Estimates for ideal, clean interfaces

| crystal | theory | remark | work of separation [J/m²] |
|---|---|---|---|
| MnPd (110)/YGe₃ (021) | ML-estimated r2SCAN+rVV10 | - | 2.61 |
| Sn (110)/Mo₂N (100) | ML-estimated r2SCAN+rVV10 | - | 2.24 |
| CoB (110)/PdCoO₂ (011̄5) | ML-estimated r2SCAN+rVV10 | - | 3.3 |
| Ta₄AlC₃ (0001)/ZnCN₂ (110) | ML-estimated r2SCAN+rVV10 | this method failed a lab check: work of separation | 1.54 |
| PdTe (0001)/YGe₃ (001) | ML-estimated r2SCAN+rVV10 | - | 2.55 |
| GaSe (0001) (P6₃/mmc)/Rb₂O (111) | ML-estimated r2SCAN+rVV10 | - | 0.3 |
| Ba (110)/HfGeO₄ (001) (scheelite structure) | ML-estimated r2SCAN+rVV10 | this method failed a lab check: a work of adhesion's change between two substrates | 2.53 |
| Cmcm ZrSi2(001) on R-3m Sb(0001) | ML-estimated r2SCAN+rVV10 | - | 0.78 |